Estimates for ideal, clean interfaces

According to estimated r²SCAN+rVV10, ScSi(010) [Cmcm] covered by PdTe(10-11) [P6_3/mmc] has a work of separation of 2.49 J/m2.